Estimated by a model fitted to DFT

Within estimated r²SCAN+rVV10, P6222 TaGe2(10-10) on I-43d Cu15Si4(110) is found to have a work per unit area to separate the interface into two free surfaces of 3.2 J/m^2.